Mg4Zr4Al11Fe2Ir6 (space group Cmmm) was studied in ML-r2SCAN, where its wavelength (dip in reflectance) equals 446 nm.
Within ML-r2SCAN, Ca6SiB2As3Ru6 (space group I4mm) is found to have a wavelength (dip in reflectance) of 516 nm.